1. C9H14CdN3NaO10 [P-1, no. 2]: ML-r2SCAN+rVV10 shifted to the HSE06 gap onset of direct absorption at 1 per μm 5.88 eV
2. RuTc2O6 (ruthenium technetium oxide) [P4_2/mnm, no. 136]: ML-r²SCAN states at Fermi level 0.280 per eV per atom
3. Ti4As [Imma]: ML-r²SCAN bulk over shear modulus 2.25
4. Sc-Ga-Cu compound ScGaCu [P4/nmm, no. 129]: ML-r²SCAN bulk over shear modulus 1.91
5. NbFeAs2 [P4/mmm]: ML-r²SCAN elastic constant (C11) 212 GPa
6. Ga2GeNb [Pmc2_1, no. 26]: ML-r²SCAN states at the Fermi level 0.339 per eV per atom
7. IrAl4Te (iridium aluminum telluride) [Imma, no. 74]: ML-r²SCAN volume 21.4 Å³ per atom
8. Ru-Zn compound RuZn2 [C2/m, no. 12]: ML-r²SCAN cohesive energy 3.19 eV/atom
9. Tb10Rh2Br15 (terbium rhodium bromide) [P-1, no. 2]: ML-r2SCAN+rVV10 reflectance (633 nm) 22.7 %
10. CsH8N4Pr [Cc, no. 9]: ML-r2SCAN shifted to the HSE06 gap refractive index at 589 nm 1.73
11. CsSr2PAu2 [Fm-3m]: ML-r2SCAN shifted to the HSE06 gap with spin–orbit coupling refractive index at 589 nm 3.48
12. melt-quenched amorphous Hf0.49Ti0.3Al0.21O1.895: ML-r2SCAN+rVV10 (remark: a learned potential made the glass) mean coordination of the cations 5.85
13. Y7Th4InTe20 [Pnma]: ML-r²SCAN elastic constant (C12) 32 GPa
14. Ti-Ir-Ga compound Ti2Ir9Ga [P4/mmm, no. 123], point defect V(Ga)×, under gallium-rich conditions: ML-r²SCAN change of net moment 0.01 μB
15. O6P4PtSe6Sn [Pna2_1, no. 33]: ML-r2SCAN with spin–orbit coupling conduction spin splitting 6.2 meV
16. Ag3PS3 [R3c, no. 161]: ML-r²SCAN electron mass (along c) 0.58 m_e
17. K2SnO3 [Cmc21], at 300 K: ML-r²SCAN four phonon percent of heat carrying phonons scattering 18.9
18. AsP2SSc4 [P2/m, no. 10]: ML-r²SCAN Poisson ratio 0.213
19. Sr-Co-Ga compound SrCo5Ga7 [Imm2, no. 44]: ML-r²SCAN colour CIELAB (L*) 78.2
20. Na2O4PRb [P-42_1c, no. 114]: ML-r2SCAN+rVV10 shifted to the HSE06 gap efficiency of an ideal solar cell 0.5 μm thick by direct absorption 0.0 %
21. Sr-Ga-Ni-Sn compound Sr2Ga4Ni3Sn [P-4m2, no. 115]: ML-r²SCAN interband ε2 (5 eV) 6.35
22. C3H11I3InNSi [P2_1/c, no. 14]: ML-HSE predicted band gap with spin-orbit coupling 3.58 eV
23. Sr-In compound Sr3In4 [R-3, no. 148]: ML-r²SCAN permittivity at 633 nm (ε1) -7.2
24. La5Sb3 [P63/mcm]: ML-r²SCAN cohesive energy with spin-orbit coupling 4.56 eV/atom
25. Al3La2Ni4Sc4Y12 [Cmce, no. 64]: ML-r²SCAN absorption of a small sphere in water (400 to 700 nm) 18.5 μm²/μm³
26. LaSrCo2 [Amm2]: ML-r²SCAN elastic constant (C13) 22 GPa
27. Y-Co-Pt-Sn compound YCoPt5Sn [P4/mmm, no. 123]: ML-r²SCAN permittivity at 633 nm (ε2) 28.9
28. BaCl10PbPdRa [P-1, no. 2]: ML-r2SCAN+rVV10 hole mass (along c) 6.5 m_e
29. LaRh2In7 [I4/mmm]: ML-r²SCAN resistivity times mean free path 15.2 ×10⁻¹⁶ Ω m²
30. Al2As3GaLa6Sc12 [P31m, no. 157]: ML-r²SCAN elastic constant (C11) 104 GPa
31. LaO4Si2 [I4_1/a, no. 88], (001) face: ML-r²SCAN tensile surface stress averaged over directions 0.70 N/m
32. GdKNaO5Pa [P4/nmm, no. 129]: ML-r²SCAN magnetisation 0.070 T